Task: estimate the ML-r2SCAN+U result for the CoB₂S₄O₁₆(10-2) surface (space group P2₁/c).
Answer: γ_surf 0.35 J/m²

Q: What does ML-r2SCAN with HSE06 band edges give for NbIr on H-terminated diamond(111) (remark: this method failed a lab check)?
A: The E_c − E_F at the interface is 4.35 eV.